{"formula": "magnesium silicon nitride", "sg": "I-42d", "xc": "ML-r²SCAN", "ε_elec from r2SCAN": 4.15}
{"formula": "YLuBi4Pb2O11", "sg": "P2/c", "xc": "ML-HSE", "high-frequency relative permittivity": 5.14}
{"formula": "iron(III) fluoride", "sg": "R-3", "xc": "ML-r2SCAN+U+rVV10 and HSE06", "high-frequency relative permittivity": 2.52}
{"formula": "MgBe8C3N2", "sg": "Cmcm", "xc": "ML-r²SCAN", "high-frequency relative permittivity": 5.94}
{"formula": "Mg3N2", "sg": "Pmma", "xc": "ML-HSE", "high-frequency relative permittivity": 4.87}
{"formula": "LaBi5O9", "sg": "Cm", "xc": "ML-HSE", "high-frequency relative permittivity": 5.52}
{"formula": "TlSbB2O6", "sg": "Cc", "xc": "ML-r²SCAN", "high-frequency relative permittivity": 3.32}
{"formula": "CrV2O6", "sg": "P21", "xc": "ML-HSE", "high-frequency relative permittivity": 6.84}
{"formula": "BaCr3BF14", "sg": "P2_1/m", "xc": "ML-HSE", "high-frequency relative permittivity": 2.30}
{"formula": "MgCa2O3", "sg": "Imm2", "xc": "ML-HSE", "high-frequency relative permittivity": 3.19}
{"formula": "RbNdSe2", "sg": "R-3m", "xc": "ML-HSE", "high-frequency relative permittivity": 4.89}
{"formula": "CaV2O5", "sg": "Pmmn", "xc": "ML-PBEsol+U", "high-frequency relative permittivity": 4.39}